Estimates, from a fitted model

For each compound: ML-estimated volume per atom [Å³]; ML-estimated Young's modulus [GPa]; ML-estimated microhardness [GPa]; ML-estimated melting point [K]
FePtSbO<sub>6</sub> is 10.9, 249, 11.4, 1500
Pr<sub>4</sub>P<sub>4</sub>Au<sub>2</sub>NO<sub>4</sub> is 17.7, 120, 5.8, 1700
Dy3In2Ga7S18 is 22, 65, 3.79, 1300
La<sub>2.92</sub>Ce<sub>0.08</sub>Pt<sub>4</sub> is 23, 75, 3.90, 1700
cubic Rb<sub>2</sub>SCl<sub>6</sub> (Fm-3m, no. 225) is 27, 20.8, 0.96, 770
C9H5Br2VKO2 is 14.8, 18.4, 2.42, 690
CeFeGa<sub>2</sub> is 18.8, 107, 5.5, 1300
CuNa2O8W2 is 12.5, 88, 5.2, 1300
MgIn4As4S is 27, 63, 3.23, 1300
TbGaCl<sub>6</sub> is 29, 20.3, 1.21, 620
Nd<sub>2</sub>SrNiO<sub>5</sub> is 14.0, 164, 6.9, 2200
Li3Pr14Ru6O36 is 12.8, 159, 9.3, 1900
KGeWO<sub>6</sub> is 14.6, 109, 5.2, 1400
K2As2S6 is 26, 20.4, 0.75, 670
P42/mnm Mn2NbF6 is 13.3, 74, 3.80, 1300
CsBi6Rh8I5 is 27, 45.6, 2.30, 1100